the Rh(111)/Li3PO4(110) interface was studied in ML-r²SCAN+rVV10 with HSE06 band edges, where its barrier height ΦBn equals 4.88 eV.
the Mo(110)/CaCO3(10−14) interface was studied in ML-r²SCAN+rVV10 with HSE06 band edges, where its barrier height ΦBn equals 3.02 eV.
Within ML-r²SCAN+rVV10 with HSE06 band edges, the Au(001)/Bi2O3(−101) interface is found to have a barrier height ΦBn of 1.91 eV.
Within ML-r²SCAN+rVV10 with HSE06 band edges, the V(110)/SrO(110) interface is found to have a barrier height ΦBn of 0.50 eV.
Within ML-r²SCAN+rVV10 with HSE06 band edges, TiAl(101) on CaMoO4(112) (scheelite structure) is found to have a barrier height ΦBn of 0.51 eV.
the Bi(0001)/ZnTiO3(0001) interface was studied in ML-r²SCAN+rVV10 with HSE06 band edges, where its barrier height ΦBn equals 2.25 eV.
Within ML-r²SCAN+rVV10 with HSE06 band edges, the Sb(0001)/baddeleyite-structured ZrO2(−111) interface is found to have a barrier height ΦBn of 1.68 eV.
Within ML-r²SCAN+rVV10 with HSE06 band edges, the Ni(111)/SnO2(101) interface is found to have a barrier height ΦBn of 0.05 eV.
Within ML-r²SCAN+rVV10 with HSE06 band edges, the Ti(0001)/NaF(001) interface is found to have a barrier height ΦBn of 1.82 eV.
Within ML-r²SCAN+rVV10 with HSE06 band edges, the Tl(0001)/LaScO3(001) interface is found to have a barrier height ΦBn of 2.41 eV.
Within ML-r²SCAN+rVV10 with HSE06 band edges, the Ag(111)/quartz-structured SiO2(0001) interface is found to have a barrier height ΦBn of 2.22 eV.
Pd(111) on YVO4(110) (zircon structure) was studied in ML-r²SCAN+rVV10 with HSE06 band edges, where its barrier height ΦBn equals 0.76 eV.